Estimates, from a fitted model

# ML-estimated linear thermal expansion coefficient [ppm/°C]; ML-estimated compression modulus [GPa]; ML-estimated atomic volume [Å³]; ML-estimated Debye temperature Θ_D [kelvin]; ML-estimated thermal conductivity [W/(cm K)]
Hf<sub>0.14</sub>Ce<sub>0.86</sub>O<sub>2</sub> is 11 201 13.3 442 0.066
Hf<sub>4</sub>Ta<sub>0.97</sub>Re<sub>0.03</sub>C<sub>4.7</sub> is 7.2 257 12.3 541 0.282
Cr<sub>2</sub>O<sub>15</sub>Se<sub>4</sub>Sr<sub>3</sub> is 16 54 14.7 322 0.0175
NaGe5S8 is 17 27.1 23 245 0.0126
Cd<sub>0.98</sub>Mn<sub>0.02</sub>Br<sub>2</sub> is 25 22.8 29 150 0.0141
Ti<sub>3</sub>Si<sub>0.6</sub>Ge<sub>0.4</sub>C<sub>2</sub> (#194) is 9 173 12.1 742 0.324
C<sub>12</sub>Cd<sub>3</sub>K<sub>6</sub>O<sub>24</sub>Rh<sub>2</sub> is 21 40.7 14.7 320 0.0177
Cr<sub>8</sub>Ir<sub>2</sub>Se is 11 182 13.2 400 0.0468